Compound & Space group & Case & Functional & Ionization energy [eV] \\
\hline
hexagonal In$_{2}$BAs$_{3}$O$_{12}$(10$\bar{1}$1) slab & P6$_{3}$/m, hexagonal & from the bulk band edges & ML-HSE06 hybrid DFT & 9.14 \\
tetragonal Hg$_{2}$CdZnS$_{4}$(102) slab & I$\bar{4}$2m, tetragonal & from the bulk band edges & ML-HSE06 hybrid DFT & 6.41 \\
trigonal SrMg$_{2}$As$_{2}$(0001) slab & P$\bar{3}$m1, trigonal & from the bulk band edges & ML-r2SCAN+rVV10 & 3.97 \\
triclinic SiTi$_{3}$O$_{8}$(001) slab & P$\bar{1}$, triclinic & from the bulk band edges & ML-HSE06 hybrid DFT & 8.60 \\
monoclinic In$_{2}$SnTe(110) slab & Cm, monoclinic & from the bulk band edges & ML-r2SCAN+rVV10 & 4.62 \\
SrLi3AgTe3 & R-3c & (10-11) surface, from the bulk band edges & ML-r2SCAN+rVV10 & 4.56 \\
SrGeTe3 & P21 & (100) surface, from the bulk band edges & ML-HSE06 hybrid DFT & 5.23 \\
monoclinic Ca$_{3}$B$_{2}$S$_{6}$(10$\bar{1}$) slab & C2/c, monoclinic & from the bulk band edges & ML-HSE06 hybrid DFT & 5.55 \\